# Predictions of a model fitted to DFT for possibly hypothetical materials (not calculations)

| crystal | symmetry | functional | infrared intensity IIR of the strongest IR-active phonon [km/mol] |
|---|---|---|---|
| BiTaO₄ | P3̄, trigonal | ML-r2SCAN meta-GGA | 2757 |
| NaAlP4O12 | C2/c | ML-r2SCAN and HSE06 | 2116 |
| RaSrCaWO₆ | F4̄3m, cubic | ML-r2SCAN meta-GGA | 3441 |
| SrHf(AlO₃)₂ | Pc, monoclinic | ML-r2SCAN meta-GGA | 895 |
| KNa₂MnCl₆ | P1, triclinic | ML-r2SCAN+U+rVV10 and HSE06 | 261 |
| Sr₂Gd₂Si₄O₁₃ | C2/c, monoclinic | ML-r2SCAN and HSE06 | 1852 |
| Fr2AgCoF6 | Immm | ML-r2SCAN+U and HSE06 | 616 |
| Pd₂Sc₂O₇ | Fd3̄m, cubic | ML-r2SCAN meta-GGA | 3597 |
| Ag₂CdSiSe₂S₂ | Fmm2, orthorhombic | ML-r2SCAN meta-GGA | 611 |
| Rb2Zr4As3P3O24 | Pbam | ML-r2SCAN meta-GGA | 4971 |
| ZnHg₃Te₄ | Amm2, orthorhombic | ML-r2SCAN+rVV10 and r2SCAN | 260 |
| LiVS₂ | R3̄m, rhombohedral | ML-r2SCAN+rVV10 and r2SCAN | 1086 |
| BaAl₂(As₂O₇)₂ | P1̄, triclinic | ML-r2SCAN+U and HSE06 | 1821 |
| C₇H₅Br₂NS | P2₁/c, monoclinic | ML-r2SCAN+rVV10 and r2SCAN | 652 |
| Gd₃NbO₇ | P1̄, triclinic | ML-r2SCAN meta-GGA | 1502 |
| Mg₂Ga₂O₅ | Ima2, orthorhombic | ML-r2SCAN meta-GGA | 787 |